Machine-learning estimates, not calculations

| compound | space group | system | functional | remark | result |
|---|---|---|---|---|---|
| zinc-blende ZnTe | - | complex of the V_Te defect and Li at a site normally held by Zn at nearest-neighbour separation | surrogate HSE06 | - | binding energy (positive if they attract) (between neutral defects) 1.22 eV |
| zinc-blende CdTe | F-43m | Ag on Cd's site next to P on Cd's site | estimated HSE06 | - | E_B (neutral) 1.58 eV |
| cuprite Cu2O | - | Li on Cu's site next to N on O's site | surrogate HSE06 | - | binding energy with the Fermi level at the conduction band's bottom -0.21 eV |
| wurtzite BeO | - | one Ca atom in place of a host Be atom and Nb occupying one Be site on neighbouring sites | ML-predicted HSE06 | shallow levels aren't counted | location of ε(-1/-2) above the valence band edge 8.83 eV |
| α-quartz SiO2 | P3221 | Zn-on-Si substitution as a nearest neighbour of C on the O sublattice | surrogate HSE06 | - | defect-pair binding energy for C_O(0) + Zn_Si(0) → C_O–Zn_Si(0) 5.28 eV |
| ZnO | - | I atom at an interstitial site carrying total charge +1, wurtzite | ML-predicted HSE06 | - | migration barrier 0.67 eV |
| monoclinic HfO2 | P21/c | single N atom replacing O as a nearest neighbour of an extra Hf atom between lattice sites | ML-predicted HSE06 | - | binding energy (attraction positive) for N_O(-1) + Hf_i(+4) → N_O–Hf_i(+3) 1.79 eV |
| hafnon (HfSiO4) | - | complex of the Al-on-Hf substitution and the Na_i defect at nearest-neighbour separation | estimated HSE06 | shallow levels aren't counted | +1/0 level below the conduction band minimum 6.86 eV |
| zinc-blende InP | F-43m | Zn occupying one In site and an interstitial Co atom on neighbouring sites | ML-predicted HSE06 | - | neutral binding energy 1.88 eV |
| c-Si | - | Y_Si-Cl_i complex | ML-predicted HSE06 | - | complex binding energy for total charge +1 0.93 eV |
| SnO2 | P42/mnm | Pd migration by the interstitial mechanism, rutile, charge +3 | ML-r2SCAN | - | rate-limiting migration barrier 0.95 eV |
| cubic GaP | - | Mg on Ga's site next to interstitial Co | estimated HSE06 | - | E_B (neutral) 2.47 eV |
| 2H-MoS2 | P63/mmc | Re substituting for Mo next to Ta at a Mo site | estimated HSE06 | shallow levels aren't counted | E(0/-1) − E_VBM 1.42 eV |
| 2H-AlN | - | complex of an extra, interstitial Fe atom and interstitial Na | ML-HSE06 | shallow levels aren't counted | (+1/-1) level measured from the valence band maximum 5.3 eV |
| cubic In2O3 | - | Al occupying one In site as a nearest neighbour of an extra Cu atom between lattice sites | ML-HSE06 | - | binding energy (positive if they attract) (between neutral defects) 0.42 eV |
| zinc-blende ZnSe | - | complex of As on the Zn sublattice and Be substituting for Zn at nearest-neighbour separation | ML-estimated HSE06 | - | stabilization energy of the pair in As_Zn(-1) + Be_Zn(0) → As_Zn–Be_Zn(-1) 0.19 eV |